# Estimates from a network trained on simulations for possibly hypothetical materials

ML-r²SCAN with HSE06 band edges run on RhIn on top of GaP (100) (remark: this method failed a lab check) finished: electron Schottky barrier = 1.3 eV
ML-DFT-r2SCAN run on trigonal Hf3Zr4In2Cu14 (P-3m1, No. 164) finished: bare plasma frequency ωpl = 2.5 eV
an ML model of the study of adsorption in HSE06 (starting from r²SCAN+rVV10's structures) run on (100) monoclinic KAl3S5 surface (P2_1/m, No. 11) finished: CO adsorption energy (HSE06) = -0.2 eV
ML-DFT-r2SCAN run on orthorhombic Zr2Ti2Ge3 (Immm, No. 71) finished: predicted band-gap energy = 0.0 eV
ML-DFT-r2SCAN run on cubic VMnCoGe (F-43m, No. 216), neutral Co vacancy, Co-rich conditions finished: formation energy = 0.4 eV
ML-DFT-r2SCAN run on Ba16Zr7WO32 (P4/mmm) (remark: without LO-TO splitting) finished: highest phonon wavenumber at q = 0 (without LO–TO splitting) = 744 cm⁻¹
ML-r²SCAN with HSE06 band edges run on α-CaF2, substitutional O impurity at the F site (remark: further charges may be stable) finished: acceptor ionization energy (0/−1) = 4.3 eV
ML-DFT-r2SCAN run on Ga9Cu3Mo8Pd4 (I-4) finished: predicted band-gap energy = 0.0 eV
ML-DFT-HSE06 run on Cd5Pt3O12 (P-42m) finished: predicted band-gap energy = 0.0 eV
ML-DFT-r2SCAN run on Sr2BO2 (I4/mmm) finished: B0 = 63 GPa
ML-DFT-r2SCAN run on Al3Pt/SiO2 (remark: a learned potential made the glass; this method failed a lab check) finished: effective workfunction Φ_eff = 3.9 eV
ML-DFT-r2SCAN run on monoclinic PtCu3Au4 (C2/m, No. 12) finished: formation enthalpy = 0.0 eV/atom
ML-DFT-r2SCAN run on (10-2) triclinic C28H22N4O2 surface (P-1, No. 2), from the bulk band edges finished: valence band maximum below the vacuum level = 5.3 eV
ML-DFT-r2SCAN run on monoclinic Ba3PtZrS6 (Cc, No. 9) finished: predicted band-gap energy = 1.6 eV
ML-r²SCAN+rVV10 run on Au (001) coating on Ta2C (01−11) (remark: this method failed a lab check) finished: work of separation = 3.2 J/m^2
ML-r²SCAN, quasi-harmonic to first order run on hexagonal PtLuO2 (P6_3/mmc, No. 194) finished: mean linear thermal expansion coefficient at room temperature from r2SCAN = 5 ×10⁻⁶ K⁻¹